# Surrogate-model predictions for possibly hypothetical materials (not calculations)

| compound | space group | case | theory | remark | VBM depth below vacuum [eV] |
|---|---|---|---|---|---|
| NdAlTe₃(1 0 0) surface | Pnma, no. 62 | from the bulk band edges | ML-r²SCAN | 4f levels left out | 5.19 |